Formula & Space group & Case & Functional & Result \\
\hline
Bi$_6$YLa$_{17}$O$_{36}$ & P1 & - & ML-r²SCAN & mean lattice thermal conductivity with one isotope of each element at 300 K by the Boltzmann equation in r2SCAN 1.8 W/(m K) \\
SnAg$_7$Ga$_4$In$_7$S$_{21}$ & I$\bar{4}$2d & temperature: 300 K & ML-r²SCAN & isotopically pure lattice thermal conductivity 0.6 W/(m K) \\
ZnMgO$_2$ & P4/mmm & temperature: 300 K & ML-r2SCAN+U & isotopically pure lattice thermal conductivity 18 W/(m K) \\
Ga$_3$InTe$_6$ & Cm & - & ML-r²SCAN & mean lattice thermal conductivity with one isotope of each element at 300 K by the Boltzmann equation in r2SCAN 1.3 W/(m K) \\